Machine-learning estimates, not calculations

## polar orthorhombic HfO2 (space group Pca21), Nb_Hf-W_Hf pair
ML-HSE06 results
neutral complex dissociation energy: 0.17 eV

## C (space group Fd-3m), complex of a single Li interstitial and the Cu interstitial at nearest-neighbour separation
ML-estimated HSE06 results
binding energy (positive if they attract) (Cu_i(+1) + Li_i(+1) → Cu_i–Li_i(+2)): -0.47 eV

## 4H-SiC, Be_Si-S_Si pair
estimated HSE06 results
energy lowering upon pairing, Be_Si(-1) + S_Si(+2) → Be_Si–S_Si(+1): 1.23 eV

## h-BN, K at a site normally held by B adjacent to O at a site normally held by N
ML-HSE06 results
energy released by the reaction K_B(-1) + O_N(+1) → K_B–O_N(0): 4.04 eV